All results below come from a machine-learned surrogate that estimates what the named method would give; none is a calculation or measurement. Some random noise has been added.

With the ML-estimated HSE06 hybrid DFT functional, the binding energy (energy released on pairing) for neutral defects for a vacant Zn site next to Ag in an interstitial position (Va(Zn)–Ag(i)) in zinc-blende ZnSe works out to 3.91 eV.
The ML-estimated HSE06 hybrid DFT functional places the binding energy (positive if they attract) (between neutral defects) for Ag on N's site next to Mg on N's site in Si2N2O (Cmc21) at 1.4 eV.
For the Be–Zr complex (Be_La–Zr_i) in hexagonal La2O3, the pair binding energy for neutral pair from neutral constituents (positive means attraction) at the ML-estimated HSE06 hybrid DFT level of theory is 6.5 eV.
The table lists the ML-estimated r2SCAN meta-GGA relaxed work of separation (cost per unit area of detaching the film, with the impurity on the more favourable face) for an overlayer of Ru(0001) on C-terminated tungsten carbide-structured WC(0001) with phosphorus at a coverage of 0.38 ML at the buried interface (remark: not checked against measurements) as 1.4 J/m2.
The table lists the ML-estimated HSE06 hybrid DFT binding energy of the complex for neutral defects (> 0 is attractive) for a substitutional As dopant paired with an interstitial Au atom in Ge (germanium) as about 0.5 eV.
Modelling Ru(0001) deposited over sulfur impurities at 1.4e15 cm⁻² on litharge-structured PbO(001) (remark: this method failed a lab check: a work of adhesion's change between two substrates) with ML-estimated r²SCAN+rVV10, one finds that the work of separation (relaxed separated slabs minus the joined interface, per unit area, with the impurity on its preferred side) is 0.2 J/m2.
In the ML-estimated HSE06 hybrid DFT description of the Bᵢ–Be_{Si} complex in zinc-blende SiGe (ordered arrangement of the alloy atoms), the binding energy (neutral defects, isolated defects minus complex) is 1.72 eV.
In this work, the relaxed interfacial work of separation for the Ag(001)/rock salt-structured VC(001) interface after the addition of 2.6 atoms of sulfur per square nanometre (remark: this method has passed no lab check, and failed one on pairs that react) at the ML-estimated r²SCAN+rVV10 level is 0.65 J/m2.
Using ML-estimated r2SCAN meta-GGA, we find that the best-site segregation energy (interface minus semiconductor interior) for one cobalt atom in an interstitial position located at the Si(111)/Lu boundary (remark: an idealized interface) is -2.6 eV.
With exchange and correlation described by ML-estimated r2SCAN meta-GGA, the bulk-to-interface segregation energy for indium on the Ge sublattice at the interface of ErSi on Ge(110) (remark: an idealized interface) is -0.69 eV.
We report the ML-estimated HSE06 hybrid DFT pairing energy (isolated defects minus complex) for neutral defects for oxygen-site sulfur neighboring beryllium-site hafnium in bromellite (beryllium oxide) as -0.7 eV.
In the ML-estimated HSE06 hybrid DFT description of H on a lattice site adjacent to Cu in an interstitial position in diamond (C), the binding energy of the complex (neutral pair from neutral constituents, energy released on pairing) is 10.8 eV.
For the Al-Mg pair (Al(i)–Mg(B)) in zinc-blende BN, the association energy (> 0 is attractive) for neutral defects at the ML-estimated HSE06 hybrid DFT level of theory is 6.23 eV.
For reference, the ML-estimated HSE06 hybrid DFT binding energy Eb (neutral defects, > 0 is attractive) for the complex formed by gallium-site cobalt and gallium-site scandium in zinc blende GaAs is about 0.21 eV.
